Surrogate-model predictions

## chromium dioxide (100) (P42/mnm) on top of molybdenum ditelluride (001) (P21/m)
surrogate r2SCAN+rVV10 results
work of separation: 0.6 J/m²

## trinickel silicide (111) (Pm-3m) on top of VTc(110) (Pm-3m)
surrogate r2SCAN+rVV10 results
work of separation: 5.1 J/m²

## platinum digermanide (110) (Pnnm) on top of erbium antimonide (100) (Fm-3m)
surrogate r2SCAN+rVV10 results
work of separation: 1.2 J/m²

## molybdenum digermanide (001) (Pnma) on top of germanium telluride (11-20) (R3m)
surrogate r2SCAN+rVV10 results
remark: this method failed a lab check: work of separation
work of separation: 1.9 J/m²

## P-3m1 TiSe2(0001) on P42/mnm NiF2(100)
surrogate r2SCAN+rVV10 results
remark: this method failed a lab check: work of separation
work of separation: 0.3 J/m²

## protactinium(110) (I4/mmm) on top of tungsten disulfide (0001) (P63/mmc)
surrogate r2SCAN+rVV10 results
remark: this method failed a lab check: work of separation
work of separation: 1.9 J/m²

## I41/a BaWO4(001) on P4/nmm AgLaOS(001)
surrogate r2SCAN+rVV10 results
work of separation: 0.7 J/m²

## ZrIr3(111) (Pm-3m) on top of thorium(111) (Fm-3m)
surrogate r2SCAN+rVV10 results
work of separation: 4.1 J/m²

## nickel monosilicide (011) (Pnma) on top of thallium(10-11) (P63/mmc)
surrogate r2SCAN+rVV10 results
work of separation: 1.4 J/m²

## Hf(0001) on YB2(10−11) (aluminium diboride structure)
surrogate r2SCAN+rVV10 results
remark: this method has passed no lab check, and failed one on pairs that react
work of separation: 3.1 J/m²

## Co2FeAl(110) (Fm-3m) on top of iridium oxide (100) (P42/mnm)
surrogate r2SCAN+rVV10 results
work of separation: 3.2 J/m²

## I4/mmm TaNi2(001) on Im-3m Ta(100)
surrogate r2SCAN+rVV10 results
work of separation: 4.7 J/m²